Predictions of a model fitted to DFT for known or invented materials (not calculations).

ML-r²SCAN run on Eu3Zr8Ti6Ga3Ni3 in Pnma finished: bulk modulus = 86 GPa